# Learned estimates of DFT results for possibly hypothetical materials (not first-principles results)

When InZrCu2O (P4/mmm) is calculated with ML-DFT (r2SCAN), the width of the photon-energy range with hyperbolic dispersion is 0.001 eV. We ran ML-DFT (r2SCAN) on the neutral point defect V_{P} in Ra3BO3P (P6_3/mmc) (at the P-rich extreme) and found that its change in net magnetic moment is 0.95 Bohr magnetons. We ran ML-DFT (r2SCAN) on Pt4PdCu5 (P4/mmm) and found that its figure of merit ρ0λ is 7.8 ×10⁻¹⁶ Ω m². We ran ML-DFT (r2SCAN) on CrIr5Pt2 (I4/mmm) and found that its imaginary part of the interband dielectric function at 5 eV is 6.43. We ran ML-DFT (r2SCAN) on Rh5Ti4Y (I2_12_12_1) and found that its CIELAB lightness L* is 75.2. When Ta2Ni5Ti (I4/mmm) is calculated with ML-DFT (r2SCAN), the ρλ along the worst axis is 16.5 ×10⁻¹⁶ Ω m². When ordered In0.875Ga0.125 (Fm-3m) is calculated with ML-DFT (r2SCAN), the imaginary part of the interband dielectric function at 2 eV is 13.9. We ran ML-DFT (r2SCAN) on ReScC2 (P6_3/mmc) and found that its maximum local moment m_max is 0.149 Bohr magnetons. When F-43m ScAuSn(110)/P6_3/m Si3N4(11-20) is calculated with ML-r2SCAN+rVV10, the interface dipole is -1.29 eV. When HgLiKTe2 (I-4m2) is calculated with ML-r2SCAN+rVV10, the mh* (∥ c) is 0.58 m₀. When TiSe2O7 (Cc) is calculated with ML-r2SCAN shifted to the HSE06 gap, the direct absorption coefficient at 589 nm is 0.0 per μm. When TlBiMo2O8 (P-3m1) is calculated with ML-DFT (r2SCAN), the sum of infrared (IR) band intensities is 11774 km/mol. We ran ML-r2SCAN+rVV10 on Sr6Ir2SbPt (P2_1/c) and found that its density is 6.47 g/cm^3. We ran ML-DFT (r2SCAN) on CoMgTeO4 (Imma) and found that its maximum local moment m_max is 2.48 Bohr magnetons. We ran ML-DFT (r2SCAN) on Ga3Cu2NiZr2Sc (Amm2) and found that its volume-normalized absorption cross section of a small nanosphere in water (400–700 nm) is 14.4 μm²/μm³. We ran ML-r2SCAN+rVV10 on the interface between Ca(001) and Si-ended W5Si3(110) and found that its interfacial distance is 1.92 angstrom. We ran ML-r2SCAN with spin–orbit coupling on Al7BiTe16O44 (P1) and found that its VB spin splitting is 1.44 meV. We ran ML-DFT (r2SCAN) on SnGa12Zn6 (R-3m) and found that its density of states at the Fermi level is 0.343 per eV per atom. We ran ML-DFT (r2SCAN) on CoB4 (Pnnm) and found that its maximum phonon frequency is 1084 cm⁻¹. When Co2Ni2Ge (Immm) is calculated with ML-DFT (r2SCAN), the resistivity × MFP along the best axis is 7.1 ×10⁻¹⁶ Ω m². When Zn3V2Na2Br2O14 (P-1) is calculated with ML-DFT (r2SCAN), the estimated Eg^dir is 2.92 eV. When C6H13ClN2 (Cmcm) is calculated with ML-r2SCAN+rVV10, the tensile modulus is 17.1 GPa. We ran ML-DFT (r2SCAN) on InCu5Ni2Sn5O15 (P-1) and found that its density is 6.51 g/cm^3. We ran ML-r2SCAN with HSE06 band edges on the point defect V_{O} in ordered CuIn0.5Ga0.5O2 (I-4) (under the most favorable growth conditions for the defect) (remark: further charges may be stable) and found that its energy of formation for net charge 0 with the electron chemical potential at the VBM is 1.55 eV.